# Approximate values from a learned model for real and hypothetical materials (not simulated directly)

[ML-DD-RSH-CAM] stannite Cu2CdSnTe4, S_Te (remark: further charges may be stable): (-1/0) charge transition level above the VBM = 1.0 eV
[ML-r2SCAN] La2RhOF6 (Cc): G-modulus = 37 GPa